compound  symmetry  method  remark  result
Mg5ZnO6  C2/m  ML-DFT-r2SCAN  without LO-TO splitting  highest optical phonon frequency at Γ 592 1/cm
diyttrium carbide (10-14) (R-3m)/copper gallium telluride (110) (I-42d) interface  -  ML-r2SCAN+rVV10  this method failed a lab check  ideal work of separation 1.66 J m-2
RhSe2  Pa-3, No. 205  ML-DFT-r2SCAN  -  bulk elastic modulus 123 GPa
As2ScSeY4  P2/m, No. 10  ML-r2SCAN+rVV10  -  bulk elastic modulus 72 GPa